Approximate values from a learned model for materials that may not exist.

Calculations on cubic AlTaBe₂(211) surface (Fm3̄m) with ML-r2SCAN+rVV10 yield a work function of 4.39 eV. With ML-r2SCAN, we obtain for monoclinic Ti₂La₄Te₅S₁₀(312̄) surface (C2/m) a work function of 4.75 eV.